ML-HSE06 + spin-orbit coupling predicts that the In0.875Al0.125As0.5P0.5/GaSb heterojunction (substrate: InAs(110)) (remark: this method failed a lab check) has a band offset CBM(second layer) − CBM(first layer) of 0.71 eV.
ML-r2SCAN+rVV10 gives amorphous As57In43 oxide (remark: a learned potential made the glass) an E-modulus of 72 GPa.
an ML model of a dielectric-dependent hybrid + spin-orbit coupling gives the β-Al0.5In0.25Ga1.25O3/β-AlGa0.75In0.25O3 heterojunction (substrate: β-Al0.5Ga1.5O3(−201)) (remark: this method failed a lab check) a band offset VBM(first layer) − VBM(second layer) of 0.21 eV.
ML-r2SCAN meta-GGA gives Zr6AuSn in #200 a predicted energy band gap of 0.00 eV.
ML-r2SCAN meta-GGA predicts that the (101) surface of MgPd14In in P4/mmm has a DFT-r2SCAN H2O adsorption energy of -0.65 eV.
ML-r2SCAN+rVV10 predicts that non-crystalline 61.4SrO·30.7Li2O·7.8SiO2 (remark: a learned potential made the glass) has an E-modulus of 59 GPa.
ML-r2SCAN meta-GGA gives Fe and Ca on each other's sites in Ca2Fe2O5 in Ima2 (charge: 0) an antisite pair formation energy (nearby sites) of 2.45 eV.
ML-r2SCAN+rVV10 gives the Al(111)/InNbO4(010) interface (remark: this method failed a lab check) a work of interfacial separation of 1.54 J/m2.
ML-r2SCAN meta-GGA gives Na3CaLa2O6 in #54 a G of 35.1 GPa.
ML-r2SCAN meta-GGA gives Li2SrO2 in #164 an average LTC at 300 K excluding isotope scattering, from r2SCAN Boltzmann transport calculations of 6.0 W/m·K.
ML-r2SCAN meta-GGA gives the (001) surface plane of HfReC in #129 an E_surf of 1.82 J/m2.
ML-r2SCAN+rVV10 predicts that SrGeTe2 in P4/mmm (temperature: 300) has an average LTC at 300 K excluding isotope scattering, from r2SCAN Boltzmann transport calculations of 1.68 W/m·K.